Machine-learning estimates for real and hypothetical materials (not first-principles results)

GaN(11−20)–Zn(0001) interface / ML-r2SCAN+rVV10 with HSE06 band edges / electron barrier 1.09 eV
PtTe2/ML WSi2N4 junction / ML-r2SCAN+rVV10 with HSE06 band edges (remark: this method failed a lab check) / electron barrier 1.36 eV
In0.4375Ga0.5625As/In0.9375Ga0.0625As0.8125P0.1875 on In0.125Ga0.875As(110) / ML-HSE06 + SOC (remark: this method failed a lab check) / electron barrier from the first layer into the second -0.13 eV
Mn2 O7 Se1 W1 (space group P21, #4) / ML-r2SCAN / mean lattice thermal conductivity with one isotope of each element at 300 K by the Boltzmann equation in r2SCAN 1.32 W/(m K)
Cu8 Ni3 Y3 (space group Immm, #71) / ML-PBEsol / bulk modulus 125 GPa
P63mc ZnO(10-10) with a P-4m2 Ga2AsP(001) [zincblende (100)] overlayer / ML-r2SCAN+rVV10 with HSE06 band edges / valence offset (film less substrate) 1.93 eV
Po2 Re12 Se11 Te11 (space group P3, #143) / ML-HSE06 / estimated band gap 1.17 eV
Cl1 Gd1 O4 Se1 (space group P1, #1) / ML-r2SCAN and HSE06 / electronic permittivity 3.04
B3 V1 W1 (space group Cmcm, #63) / ML-r2SCAN / resistivity at 300 K 14.9 μΩ cm
P4/nmm NdSF(001) grown on P213 OsSi(110) / ML-r2SCAN+rVV10 (remark: this method failed a lab check) / work of separation 1.37 J/m²
Hg1 In4 Se8 Zn1 (space group I41/amd, #141) / ML-HSE06 / estimated band gap 0.79 eV
Pm-3m ScPt3(111)/F-43m ZnSe(100) interface / ML-r2SCAN+rVV10 with HSE06 band edges (remark: this method failed a lab check) / electron barrier 1.37 eV
Ca1 O7 Sb1 Ta1 Tl2 (space group Pm, #6) / ML-HSE06 / electronic permittivity 4.80
As2 Ba3 Se8 (space group R-3m, #166) / ML-r2SCAN+rVV10 / electron effective mass 0.29 m_e
BaMn2V2As2O11 (space group R-3) / ML-r2SCAN+U / formation energy -2.21 eV/atom
SiO2-Al2O3-TiO2 glass (molar ratio 67.9:21.2:10.9) / ML-r2SCAN (remark: a learned potential made the glass) / static dielectric constant 5.67